amorphous B-Pb-O (cation ratio B:Pb = 54:46) by ML-r2SCAN+rVV10 (remark: a learned potential made the glass) → density 6.06 g/cm³
amorphous In58Al31P11 oxide by ML-r2SCAN+rVV10 (remark: a learned potential made the glass) → formation energy -2.33 eV/atom
Si15O8N14 (Pc) by ML-G0W0 with spin-orbit coupling → predicted band gap 6.10 eV
orthorhombic Pt2Ge3(100)/marcasite-type OsSb2(010) Schottky contact by ML-r2SCAN+rVV10 with HSE06 band edges (remark: this method failed a lab check) → electron barrier 0.08 eV
PtAs2O6(001) (Pmna), from the bulk band edges by ML-r²SCAN → ionization potential 7.10 eV
CsK3Se2O8 (P-3m1) by ML-r²SCAN → formation energy -1.53 eV/atom
Co3B2Ge (Cmmm) by ML-GGA-PBEsol → resistivity at 300 K 23.8 μΩ cm
amorphous Si26.6B4.1Y3.3Al3O51.7N11.3 by ML-r2SCAN+rVV10 (remark: a learned potential made the glass) → density 2.69 g/cm³
Mo5V4Zr(210) (P4/mmm) by ML-r²SCAN → surface energy 2.79 J/m2
amorphous lanthanum-bismuth (59 at.% La and 41 at.% Bi) by ML-r²SCAN (remark: a learned potential made the glass; the modulus is about 15% above a fully relaxed glass's) → Young's modulus 40.6 GPa
YPS4 (P63/m) by ML-r²SCAN → electronic permittivity by r2SCAN 4.78
SrPuCl6 (C2) by ML-r2SCAN+rVV10 → electron effective mass 25.1 m_e
Ba18MgSc2GaP2 (C2/m) by ML-r²SCAN → plasma frequency 0.96 eV
Ru4Ga3As (R-3m) by ML-r²SCAN → resistivity at 300 K 11.0 μΩ cm
Al3Mn3Ti2B2Sb10 (Pmn21) by ML-r²SCAN → bulk modulus 67 GPa
film of a-Sc0.5Ti0.5O1.07N0.46 on Si by ML-r2SCAN with hybrid band edges (remark: a learned potential made the glass; this method failed a lab check) → electron barrier 0.24 eV
amorphous cobalt-yttrium-aluminum-phosphorus (66 at.% Co, 7 at.% Y, 5 at.% Al and 22 at.% P) by ML-r²SCAN (remark: a learned potential made the glass) → formation energy -0.31 eV/atom
PtBi2 deposited on Ge(111) by ML-r2SCAN with HSE06 band edges (remark: this method failed a lab check) → electron barrier 0.68 eV
film of V(110) on B-type pentoxide-structured Ta2O5(100) by ML-r2SCAN+rVV10 with HSE06 band edges → electron barrier 0.82 eV
amorphous Al75Si21P4 oxide by ML-r2SCAN+rVV10 (remark: a learned potential made the glass) → Young's modulus 127 GPa
Pb(110)/SnSe2 monolayer contact by ML-r2SCAN+rVV10 with HSE06 band edges (remark: this method failed a lab check) → electron barrier 0.05 eV
RhBiS (P213), Br substitutional on S by ML-r2SCAN with HSE06 band edges (remark: further charges may be stable) → transition level above valence band (+1/0) 0.91 eV
Ti3Al4O12 (P1) by ML-r2SCAN+U → shear modulus 105 GPa
Y6Ge2Mo3RuO24 (Pmm2) by ML-HSE → electronic permittivity 4.23